Machine-learning estimates, not calculations

Q: What does estimated HSE06 give for the Al_Hf-N_i complex in HfO2 (Pca21)?
A: The binding energy (positive if they attract) (Al_Hf(-1) + N_i(+2) → Al_Hf–N_i(+1)) is 1.7 eV.

Q: What does ML-HSE06 give for Al on Si's site next to Bi on C's site in 3C-SiC (F-43m) (remark: shallow levels aren't counted)?
A: The transition level for +2/+1 relative to the VBM is 0.22 eV.

Task: estimate the ML-estimated HSE06 result for substitutional B on the Si site in the first coordination shell of Cu on the Si sublattice in α-quartz SiO2 (remark: shallow levels aren't counted).
Answer: transition level for +1/0 relative to the VBM 0.17 eV

Task: estimate the ML-predicted HSE06 result for strontium in place of one silicon atom next to the nitrogen vacancy in β-Si3N4.
Answer: equilibrium binding energy at the valence band's top 2.91 eV

Task: estimate the estimated HSE06 result for the Mn_Ga-Ta_Ga pair in wurtzite GaN.
Answer: charge-neutral pair binding energy 2.26 eV

Q: What does ML-HSE06 give for Nb replacing a Zr atom paired with Si substituting for O in monoclinic ZrO2?
A: The binding energy (Fermi level at mid-gap) is 0.13 eV.

Task: estimate the ML-estimated HSE06 result for gallium at an aluminum site paired with a C_i interstitial in wurtzite AlN.
Answer: binding energy (positive if they attract) (between neutral defects) 0.1 eV

Q: What does ML-HSE06 give for a vacant O site in the first coordination shell of W on the Ge sublattice in rutile GeO2?
A: The fixed-charge binding energy for W_Ge(+2) + v_O(0) → W_Ge–v_O(+2) is 1.07 eV.

Q: What does estimated HSE06 give for the F-on-O substitution next to a single Mo atom replacing Be in wurtzite BeO?
A: The equilibrium binding energy at mid-gap is -0.02 eV.

Task: estimate the surrogate HSE06 result for Si in interstitial configuration carrying total charge +2 in Al2O3 (C2/m) (θ-phase).
Answer: migration barrier 0.97 eV

Q: What does surrogate HSE06 give for one C atom in place of a host N atom as a nearest neighbour of Mg occupying one B site in bulk hexagonal BN (remark: shallow levels aren't counted)?
A: The ε(+2/+1) − E_V is 0.45 eV.

Q: What does ML-predicted r2SCAN give for C_As–V_As pair in the 0 charge state in zinc-blende GaAs?
A: The hopping barrier for long-range diffusion is 2.59 eV.

Q: What does ML-estimated HSE06 give for a single La atom replacing Zn adjacent to a single Nb atom replacing Zn in B4 ZnO?
A: The binding energy (positive if they attract) (between neutral defects) is -0.2 eV.

Q: What does ML-hybrid DFT (HSE06) give for substitutional P complexed with a vanadium interstitial in diamond cubic Si (Fd3̄m) (remark: shallow levels aren't counted)?
A: The transition level above valence band (+2/+1) is 0.49 eV.

Q: What does estimated HSE06 give for Zr substituting for Ti next to Zn substituting for Ti in rutile TiO2 (P42/mnm) (remark: shallow levels aren't counted)?
A: The charge transition level (+1/0) below the conduction band minimum is 3.12 eV.